formula & space group & theory & n_max − n_min \\
\hline
In4HfS8 & P2 & ML-DFT-r2SCAN & 0.179 \\